A fitted model's guesses (not calculations):

- cubic ZrRh₃(110) on a bcc Na(111) substrate: ML-r2SCAN+rVV10 (remark: this method failed a lab check) ideal work of separation (W_sep) 1.88 J m⁻²
- P63/mmc Ti2AlN(0001) on Pm-3m KTaO3(110): ML-r2SCAN+rVV10 (remark: this method failed a lab check) ideal work of separation (W_sep) 2.60 J m⁻²